Surrogate-model predictions

* YbIn(100) (Pm-3m) grown on LaZn(111) (Pm-3m): surrogate r2SCAN+rVV10 W$_{sep}$ 2.2 J/m2
* ThSiO$_4$(100) (I4$_1$/amd) grown on CaSO$_4$(001) (Cmcm): surrogate r2SCAN+rVV10 W$_{sep}$ 0.67 J/m2
* Au(100) (Fm-3m) grown on SnNb$_2$O$_6$(100) (C2/c): surrogate r2SCAN+rVV10 (remark: this method failed a lab check: work of separation) W$_{sep}$ 0.82 J/m2
* Co$_2$FeAl(110) (Fm-3m) grown on ThNiSn(110) (F-43m): surrogate r2SCAN+rVV10 (remark: this method failed a lab check: work of separation) W$_{sep}$ 3 J/m2
* ErMg(100) (Pm-3m) grown on CoSi(100) (P2$_1$3): surrogate r2SCAN+rVV10 W$_{sep}$ 3.36 J/m2
* film of hexagonal LaCu2(10-11) on orthorhombic Ag2BaSnSe4(010): surrogate r2SCAN+rVV10 (remark: this method failed a lab check: work of separation) W$_{sep}$ 1.39 J/m2
* ScGe(001) (Cmcm) grown on Ag$_2$ZnSiS$_4$(010) (Pc): surrogate r2SCAN+rVV10 (remark: this method failed a lab check: work of separation) W$_{sep}$ 1 J/m2
* Fm-3m Th(100) on C2/m AlNbO4(001): surrogate r2SCAN+rVV10 (remark: this method failed a lab check: work of separation) W$_{sep}$ 1.28 J/m2
* I4/mmm Ba2ZrO4(001) on F-43m AlSb(100): surrogate r2SCAN+rVV10 W$_{sep}$ 1.44 J/m2
* Ti(0001) (P6$_3$/mmc) grown on CuInS$_2$(110) (I-42d): surrogate r2SCAN+rVV10 (remark: this method failed a lab check: work of separation) W$_{sep}$ 2.99 J/m2
* Im-3m K(100) on C2/m Hf2Te(001): surrogate r2SCAN+rVV10 W$_{sep}$ 0.47 J/m2
* PtSn(10-10) (P6$_3$/mmc) grown on CaMg$_2$N$_2$(10-11) (P-3m1): surrogate r2SCAN+rVV10 (remark: this method failed a lab check: work of separation) W$_{sep}$ 1.46 J/m2
* HgIn(11-20) (R-3m) grown on Mg(10-10) (P6$_3$/mmc): surrogate r2SCAN+rVV10 W$_{sep}$ 1.34 J/m2
* VH$_2$(111) (Fm-3m) grown on YCo$_5$(10-10) (P6/mmm): surrogate r2SCAN+rVV10 W$_{sep}$ 2.95 J/m2
* V$_3$Sn(100) (Pm-3n) grown on Ga$_3$PO$_7$(11-20) (R3m): surrogate r2SCAN+rVV10 (remark: this method failed a lab check: work of separation) W$_{sep}$ 2.95 J/m2
* Pd$_7$Se$_4$(100) (P2$_1$2$_1$2) grown on Ni$_3$Ge(100) (Pm-3m): surrogate r2SCAN+rVV10 W$_{sep}$ 3.37 J/m2